formula; space group; functional; result
SrCa2Mg16ZnSb2O17; Cc; ML-HSE06; birefringence 0.108
Au2Cu4Ni; Cmm2, #35; ML-r2SCAN; formation energy per atom including spin-orbit coupling 0.04 eV/atom
Cs4SnGeMo2Se11; P-43m, #215; ML-r2SCAN; r²SCAN energy gap without spin-orbit interaction 1.17 eV
RhNiMgGe; I-4m2, #119; ML-r2SCAN; elastic modulus (E) 147 GPa